formula & symmetry & theory & reflectivity (450 nm) [%] \\
\hline
orthorhombic SrGa$_{2}$GeW$_{4}$C$_{3}$ & No. 31 & ML-r²SCAN & 44.4 \\
rhombohedral CaReAl$_{4}$Ge$_{2}$ & No. 166 & ML-r²SCAN & 44.7 \\
TmRuCoP2 & I-4m2 & ML-r²SCAN & 42.8 \\
monoclinic Pd$_{2}$Au$_{5}$Ga$_{4}$ & No. 10 & ML-r²SCAN & 60.6 \\
monoclinic Ba$_{3}$Ag$_{2}$N$_{4}$ & No. 12 & ML-r2SCAN+rVV10 & 29.1 \\
rhombohedral YGa$_{4}$ZnSb$_{2}$ & No. 166 & ML-r²SCAN & 66.4 \\
Ti2InTe & R-3m & ML-r²SCAN & 45.3 \\
cubic MgAuSn & No. 216 & ML-r²SCAN & 33.8 \\
orthorhombic AuNiPd & No. 21 & ML-r²SCAN & 57.7 \\
orthorhombic ScSnPtSe$_{4}$ & No. 64 & ML-r2SCAN+rVV10 & 39.3 \\
orthorhombic BaRh$_{5}$As$_{2}$ & No. 71 & ML-r²SCAN & 53.1 \\
orthorhombic La$_{6}$Zn$_{2}$Sb & No. 71 & ML-r²SCAN & 53.9 \\
hexagonal ErPtSn & No. 189 & ML-r²SCAN & 45.1 \\
hexagonal Ba$_{8}$Sb$_{6}$Pd$_{4}$Rh & No. 174 & ML-r2SCAN+rVV10 & 34.6 \\
hexagonal IrZn$_{2}$Si & No. 194 & ML-r²SCAN & 44.4 \\
ZnRhGa5 & P4/mmm & ML-r²SCAN & 68.8 \\
tetragonal TaMnIr$_{2}$ & No. 139 & ML-r²SCAN & 56.0 \\
hexagonal Y$_{3}$RhPt$_{2}$Sn$_{3}$ & No. 189 & ML-r²SCAN & 46.2 \\
tetragonal TaNiGa$_{5}$ & No. 123 & ML-r²SCAN & 52.6 \\
orthorhombic Ba$_{24}$Sr$_{11}$YbO$_{36}$ & No. 25 & ML-r²SCAN & 10.0 \\
Sc6Cu5Au & Cmmm & ML-r²SCAN & 29.2 \\
tetragonal Ba$_{3}$Sr$_{3}$In$_{6}$Sn$_{2}$ & No. 115 & ML-r²SCAN & 50.9 \\
tetragonal Ag$_{2}$HfZr$_{9}$ & No. 123 & ML-r²SCAN & 54.6 \\
CoPdGe & P4/nmm & ML-r²SCAN & 47.7 \\
BaSr & P4/nmm & ML-r²SCAN & 53.0 \\
tetragonal SrMg$_{6}$Bi$_{4}$ & No. 139 & ML-r2SCAN+rVV10 & 50.9 \\
tetragonal U$_{2}$Rh$_{2}$Al & No. 127 & ML-r²SCAN & 52.6 \\
monoclinic Mg$_{2}$Pt$_{8}$Ag & No. 12 & ML-r²SCAN & 62.7 \\
monoclinic Hf$_{4}$Zn$_{2}$In$_{5}$ & No. 10 & ML-r²SCAN & 51.2 \\
Mo2Pd9Ga & P4/mmm & ML-r²SCAN & 64.1 \\
ZnSmLa4 & C2/m & ML-r²SCAN & 66.7 \\
tetragonal Y$_{4}$ThSe$_{5}$ & No. 87 & ML-r²SCAN & 20.3 \\